Properties predicted by machine learning (not simulated directly)

According to ML-r2SCAN, Y$_{2}$Ni$_{4}$CuSb$_{3}$ (space group Cm) has a plasma frequency ω$_{p}$ of 3.23 eV.
At the ML-r2SCAN level, Ti6Cu5Si4O5 (space group P4/mmm) shows a plasma frequency ω$_{p}$ of 2.67 eV.
At the ML-r2SCAN level, V$_{6}$Pd$_{2}$RhAu$_{18}$ (space group Cmmm) shows a plasma frequency ω$_{p}$ of 2.70 eV.
At the ML-r2SCAN level, TiNb$_{5}$C$_{6}$ (space group C2/m) shows a plasma frequency ω$_{p}$ of 6.20 eV.
At the ML-r2SCAN level, MgSc3Zn2Ge3Pt2 (space group I4mm) shows a plasma frequency ω$_{p}$ of 3.08 eV.
According to ML-r2SCAN, CaTlIn$_{2}$Pt$_{8}$ (space group P6$_{3}$/mcm) has a plasma frequency ω$_{p}$ of 3.55 eV.
At the ML-r2SCAN level, Ac$_{2}$Hg$_{2}$Sn$_{3}$ (space group C2/m) shows a plasma frequency ω$_{p}$ of 3.28 eV.
According to ML-r2SCAN, CrAu2Ir9 (space group P4/mmm) has a plasma frequency ω$_{p}$ of 5.52 eV.
At the ML-r2SCAN level, Sc$_{2}$Pd$_{6}$Al (space group R-3m) shows a plasma frequency ω$_{p}$ of 4.06 eV.
At the ML-r2SCAN level, Dy$_{4}$V$_{3}$B$_{16}$W (space group P6/mmm) shows a Drude plasma frequency calculated with r2SCAN of 3.19 eV.
At the ML-r2SCAN level, La$_{3}$Ga$_{3}$MnGe$_{2}$ (space group P-62m) shows a plasma frequency ω$_{p}$ of 1.94 eV.
According to ML-r2SCAN, Hf$_{3}$Ta$_{3}$Zn$_{8}$Ge$_{4}$ (space group I4mm) has a plasma frequency ω$_{p}$ of 3.21 eV.
At the ML-r2SCAN level, Sc$_{3}$Pd$_{7}$Ge$_{4}$ (space group C2/m) shows a plasma frequency ω$_{p}$ of 2.85 eV.
According to ML-r2SCAN, Sr3BeCu2Ag (space group Pmn21) has a plasma frequency ω$_{p}$ of 3.11 eV.
At the ML-r2SCAN level, V2MnCo3 (space group R-3m) shows a plasma frequency ω$_{p}$ of 3.11 eV.
According to ML-r²SCAN+rVV10, AgBi$_{3}$ (space group P3m1) has a plasma frequency ω$_{p}$ of 5.53 eV.
According to ML-r2SCAN, Ca$_{2}$La$_{3}$Al$_{5}$Ga$_{20}$ (space group Cmcm) has a plasma frequency ω$_{p}$ of 3.53 eV.
According to ML-r2SCAN, HfRhAl5 (space group P4/mmm) has a plasma frequency ω$_{p}$ of 5.32 eV.
At the ML-r2SCAN level, Y$_{5}$Sc$_{6}$Al$_{3}$Ga$_{2}$Cu$_{2}$ (space group C2/m) shows a plasma frequency ω$_{p}$ of 1.60 eV.
According to ML-r2SCAN, Fe$_{2}$ZnSi (space group Fm-3m) has a plasma frequency ω$_{p}$ of 3.74 eV.
According to ML-r2SCAN, Ca$_{2}$LaMoO$_{6}$ (space group P2$_{1}$/c) has a plasma frequency ω$_{p}$ of 0.65 eV.
According to ML-r2SCAN, Zr$_{5}$FeCo$_{2}$ (space group Pbam) has a plasma frequency ω$_{p}$ of 2.27 eV.
According to ML-r2SCAN, YCo$_{2}$Ni$_{5}$ (space group Immm) has a plasma frequency ω$_{p}$ of 4.27 eV.
At the ML-r2SCAN level, ordered Ba$_{0.25}$Sr$_{0.75}$AlFeGe$_{2}$ (space group I-4m2) shows a plasma frequency ω$_{p}$ of 1.47 eV.
At the ML-r²SCAN, from the Fermi surface level, UCr$_{7}$InS$_{10}$ (space group Pmm2) shows a ⟨ω$_{p}$⟩ of 0.98 eV.
At the ML-r2SCAN level, TaMo2Ir3N (space group Pnnm) shows a plasma frequency ω$_{p}$ of 4.24 eV.
According to ML-r²SCAN+rVV10, from the Fermi surface, LiCu$_{2}$Sn (space group Fm-3m) has a ⟨ω$_{p}$⟩ of 7.65 eV.
At the ML-r2SCAN level, Ca$_{9}$Mg$_{5}$Ga$_{8}$Ir$_{2}$Au$_{6}$ (space group I4mm) shows a plasma frequency ω$_{p}$ of 3.23 eV.
At the ML-r2SCAN level, Sc$_{3}$Ag$_{3}$Ge$_{2}$Si (space group P-62m) shows a plasma frequency ω$_{p}$ of 1.40 eV.
According to ML-r2SCAN, ordered Ba$_{0.5}$Sr$_{0.5}$Ag$_{5}$ (space group Pmmm) has a plasma frequency ω$_{p}$ of 5.18 eV.
According to ML-r2SCAN, TaGe$_{3}$Te$_{5}$Pt$_{7}$ (space group P1) has a plasma frequency ω$_{p}$ of 2.46 eV.
According to ML-r2SCAN, Nb$_{6}$Cr$_{2}$C$_{2}$N$_{3}$ (space group P4$_{2}$/mnm) has a plasma frequency ω$_{p}$ of 2.73 eV.